Calculated results with some random noise added

| Crystal | Space group | Case | Method | Remark | Result |
|---|---|---|---|---|---|
| wurtzite GaN | P63mc | Fe on Ga's site next to Si on Ga's site | approximate HSE06 hybrid DFT | - | E_bind (energy released on pairing) for E_F at the CBM 0.43 eV |
| ordered Hf₀.₅Zr₀.₅O₂ | Pc, No. 7 | complex formed by a hafnium vacancy and a tantalum-for-hafnium substitution, ordered alloy | approximate HSE06 hybrid DFT | Ta_Hf–v_Hf(-5) may not be converged; v_Hf can rearrange into a lower defect | E_bind (energy released on pairing) for (Ta_Hf-V_Hf)′′′′′ formed from Ta_Hf′ + V_Hf′′′′ -0.42 eV |
| monoclinic HfO₂ | P2₁/c, No. 14 | complex formed by an interstitial lithium atom and a sulfur-for-oxygen substitution | approximate HSE06 hybrid DFT | some electrons of S_O–Li_i(0) may be the host's own; a level of S_O–Li_i may be missing | (0/+) level relative to the valence band maximum 5.4 eV |
| monoclinic Ga₂O₃ | - | complex formed by a gallium vacancy and a fluorine-for-oxygen substitution | approximate HSE06 hybrid DFT | - | (0/+) level relative to the valence band maximum 0.74 eV |